Estimates for ideal, clean interfaces

LiZn (100) on Au (110) / surrogate r2SCAN+rVV10 / work of separation 2.5 J/m²
SiSe2 (100) on ScAl3N4 (010) [wurtzite (11-20)] / surrogate r2SCAN+rVV10 / work of separation 0.4 J/m²
Nb2Se (100) on WSi2 (101) / surrogate r2SCAN+rVV10 / work of separation 2.2 J/m²
MoP (0001) on Nb2O5 (100) / surrogate r2SCAN+rVV10 (remark: this method failed a lab check: work of separation) / work of separation 2.6 J/m²
Au (111) on AlSb (100) / surrogate r2SCAN+rVV10 (remark: this method failed a lab check: work of separation) / work of separation 1.7 J/m²
ZrIr3 (111) on ilmenite-type CaSnO3 (0001) / surrogate r2SCAN+rVV10 (remark: this method failed a lab check: work of separation) / work of separation 1.3 J/m²
TaB (111) on Mo2B (001) / surrogate r2SCAN+rVV10 / work of separation 5.7 J/m²
Ibam SiSe2(100) on C2/m As2Te3(100) / surrogate r2SCAN+rVV10 / work of separation 0.2 J/m²
Sr (111) on top of β-NaFeO2-structured MgSiN2 (100) / surrogate r2SCAN+rVV10 (remark: this method failed its lab check) / work of separation 1.6 J/m²
I41md TaP(001) on Pm-3m BaNbO3(100) / surrogate r2SCAN+rVV10 / work of separation 3 J/m²
Mg (10-10) on V3S (110) / surrogate r2SCAN+rVV10 / work of separation 1.9 J/m²
NdHg (110) on Pd4S (110) / surrogate r2SCAN+rVV10 / work of separation 3.5 J/m²